Calculated results with some random noise added

Formula, Symmetry, System, Method, Result
2H-MoS2, P63/mmc, Cl on S's site next to F on S's site, approximate HSE06, pair binding energy (Cl_S(0) + F_S(0) → Cl_S–F_S(0)) 0.29 eV
4H-SiC, P63mc, Ge on Si's site next to interstitial C, approximate HSE06, thermodynamic charge transition level (+2/+1) from the valence band 1.17 eV